Surrogate-model predictions

Fm-3m Cs2ZrCl6(100) on Pm-3m Na3OCl(100)
functional: estimated r2SCAN+rVV10
work of separation: 0.22 J/m²

body-centered cubic V(110) grown on hexagonal Zr5Al3C(10-10)
functional: estimated r2SCAN+rVV10
work of separation: 3.79 J/m²

Pd(001) on KTaO3(110) (cubic perovskite structure)
functional: estimated r2SCAN+rVV10
remark: this method failed a lab check: a work of adhesion's change between two substrates
work of separation: 1.05 J/m²

hexagonal SrAg5(10-10) grown on C49 ZrSi2(010)
functional: estimated r2SCAN+rVV10
work of separation: 2.29 J/m²